Machine-learning estimates, not calculations

R-3m KErS2(10-14) on R3m KBrO3(11-20) was studied in ML-estimated r2SCAN+rVV10, where its work of separation equals 0.5 J/m².

hexagonal Pt₂Ge (10-10)/tetragonal Hf₃Si₂ (100) was studied in ML-estimated r2SCAN+rVV10, where its work of separation equals 5.28 J/m².

Within ML-estimated r2SCAN+rVV10, cubic ThN (100)/rhombohedral HgIn (01-12) is found to have a work of separation of 1.66 J/m².

Within ML-estimated r2SCAN+rVV10, Cu₃Au (111) on a baddeleyite-structured HfO₂ (001) substrate (remark: this method failed a lab check: a work of adhesion's change between two substrates) is found to have a work of separation of 0.91 J/m².

I4/mmm Ca4P2O(101) on Fm-3m BaF2(111) was studied in ML-estimated r2SCAN+rVV10, where its work of separation equals 0.85 J/m².

Within ML-estimated r2SCAN+rVV10, tetragonal TiH₂ (101)/orthorhombic Ca₂SiO₄ (110) (remark: this method failed a lab check: work of separation) is found to have a work of separation of 0.29 J/m².

Within ML-estimated r2SCAN+rVV10, tetragonal Ni₃P (100)/cubic Ir (111) is found to have a work of separation of 3.92 J/m².

hexagonal MoC (11-20)/cubic perovskite KMgH₃ (110) was studied in ML-estimated r2SCAN+rVV10 (remark: this method failed a lab check: work of separation), where its work of separation equals 1.56 J/m².

monoclinic Ni₃Sn₄ (100)/hexagonal ZrNi₃ (10-11) was studied in ML-estimated r2SCAN+rVV10, where its work of separation equals 3.65 J/m².

Within ML-estimated r2SCAN+rVV10, hexagonal NiAs (10-10)/tetragonal TaTe₄ (100) is found to have a work of separation of 0.39 J/m².

Within ML-estimated r2SCAN+rVV10, orthorhombic NbB (010)/trigonal GeO₂ (10-11) (remark: this method failed a lab check: work of separation) is found to have a work of separation of 3.35 J/m².

β-Li₃Sb (100)/orthorhombic GeSe (100) was studied in ML-estimated r2SCAN+rVV10, where its work of separation equals 0.74 J/m².

L12 Ni₃Si (100)/cubic TiC (100) was studied in ML-estimated r2SCAN+rVV10, where its work of separation equals 3.8 J/m².

Fm-3m NiSi2(111) on Pna21 ZnSiN2(120) was studied in ML-estimated r2SCAN+rVV10 (remark: this method failed a lab check: work of separation), where its work of separation equals 2.08 J/m².

P63/mmc Tm(0001) on P63/mmc Nb2GaC(0001) was studied in ML-estimated r2SCAN+rVV10, where its work of separation equals 3.62 J/m².

cubic HfB₁₂ (110)/chalcopyrite-type ZnSnSb₂ (110) was studied in ML-estimated r2SCAN+rVV10 (remark: this method failed a lab check: work of separation), where its work of separation equals 1.87 J/m².